Machine-learning estimates, not calculations

Within ML-predicted r2SCAN+rVV10, Al(111) on a zinc blende-structured SiC(110) substrate (remark: this method failed its lab check) is found to have a reversible work per unit area to separate the interface into two free surfaces of 2.6 J/m^2. Within ML-predicted r2SCAN+rVV10, Zn(0001) on a NbC(001) substrate (remark: this method has passed no lab check, and failed one on pairs that react) is found to have a reversible work per unit area to separate the interface into two free surfaces of 1.5 J/m^2. Fm-3m Co2FeAl(111) with a P-6m2 WN(10-10) overlayer was studied in ML-predicted r2SCAN+rVV10, where its work per unit area to separate the interface into two free surfaces equals 3.3 J/m^2. Within ML-predicted r2SCAN+rVV10, P4_2/mnm MoO2(100) with a P6/mmm NbB2(10-11) overlayer is found to have a work per unit area to separate the interface into two free surfaces of 1.3 J/m^2.